Surrogate-model predictions

At the ML-estimated HSE06 level, Ag on Ga's site next to Re on Ga's site in β-Ga2O3 [C2/m] shows an E_bind (energy cost of separating the pair) for (Ag_Ga-Re_Ga)^{0} formed from Ag_Ga^{2-} + Re_Ga^{2+} of 1.74 eV.
At the ML-estimated HSE06 level, Ga hopping between interstitial positions in garnet Y3Al5O12 (q=+3) shows a migration barrier of 0.87 eV.